{"compound": "Hf3Cu2Al4", "space_group": "C2/m", "method": "ML-r²SCAN", "density of states at the Fermi energy including spin-orbit interaction [per eV per atom]": 0.437}
{"compound": "Ba4Mg3ZrGa8Cu6", "space_group": "#99", "method": "ML-r²SCAN", "C12 [GPa]": 28}
{"compound": "Ca12La3Dy3YErS24", "space_group": "P21/c", "system": "at 300 K", "method": "ML-r2SCAN+rVV10", "κL [W/m-K]": 2.71}
{"compound": "KAg2Br4", "space_group": "#15", "method": "ML-r2SCAN+rVV10", "mean atomic volume [Å3/atom]": 29.0}